In place of calculations or measurements, all entries below give a machine-learned model's estimate of what the named method would yield. Some random noise has been added.

Going by ML-predicted r²SCAN, the bulk-to-interface segregation energy for the C-on-Si substitution at the Cd (hcp)/SiGe (110) interface (remark: an idealized interface) should be -0.5 eV.
Estimated interstitial-to-cluster binding energy for diamond-cubic Ge (Fd-3m, cubic) containing a single Zr interstitial attached to a monovacancy with two Te substituted in its first shell (remark: all defects neutral) (ML-predicted HSE): about 2.4 eV.
Modelling a B–Ni defect pair (Bᵢ–Ni_Si) in zinc-blende SiGe (F4̄3m, chemically ordered alloy) with ML-predicted HSE, one finds that the binding energy (positive if they attract) (between neutral defects) is 3.29 eV.
ML-predicted r²SCAN predicts the segregation energy (minimum dopant energy over interface sites minus its energy within the semiconductor) for the RhIn/Si (001) interface with an interstitial Li atom (remark: an idealized interface) to be about -1.2 eV.
This section concerns Ca on Ge's site next to Ru on Ge's site in zinc-blende SiGe (F-43m, an ordered alloy), whose binding energy for neutral defects (energy cost of separating the pair) in ML-predicted HSE is 0.76 eV.
